Machine-learning estimates, not calculations

monoclinic HfO2 (space group P21/c), Nb on Hf's site next to interstitial F / estimated HSE06 (remark: shallow levels aren't counted) / charge transition level (0/-1) below the conduction band minimum 1.72 eV